Predictions of a model fitted to DFT for real and hypothetical materials.

When ZrNiB in #129 is calculated with ML-r2SCAN, the electronic density of states at the Fermi level N(E_F) is 0.6 per eV per atom.